Task: estimate the ML-r2SCAN+rVV10 shifted to the HSE06 gap result for BeAgCsCl4 in P2_1/m.
Answer: efficiency of an ideal solar cell 0.5 μm thick by direct absorption 0 %

Task: estimate the ML-r2SCAN+rVV10 shifted to the HSE06 gap result for HfRb2Te2S in P-1.
Answer: efficiency of an ideal solar cell 0.5 μm thick by direct absorption 17 %

Task: estimate the ML-r2SCAN+rVV10 shifted to the HSE06 gap result for C9H12Cl2CuN4O3 in P-1.
Answer: efficiency of an ideal solar cell 0.5 μm thick by direct absorption 1 %

Task: estimate the ML-r2SCAN shifted to the HSE06 gap result for MgCoCsH6 in P312.
Answer: efficiency of an ideal solar cell 0.5 μm thick by direct absorption 0 %

Q: What does ML-r2SCAN+rVV10 shifted to the HSE06 gap give for CsGeH2 in C2?
A: The efficiency of an ideal solar cell 0.5 μm thick by direct absorption is 8 %.

Task: estimate the ML-r2SCAN+rVV10 shifted to the HSE06 gap result for C12H8P8 in P-1.
Answer: efficiency of an ideal solar cell 0.5 μm thick by direct absorption 4 %

Task: estimate the ML-r2SCAN+U shifted to the HSE06 gap result for Gd2MnMgO6 in P2_1/c.
Answer: efficiency of an ideal solar cell 0.5 μm thick by direct absorption 0 %

Q: What does ML-r2SCAN+rVV10 shifted to the HSE06 gap give for AlYLa2Te6 in Cmc2_1?
A: The efficiency of an ideal solar cell 0.5 μm thick by direct absorption is 21 %.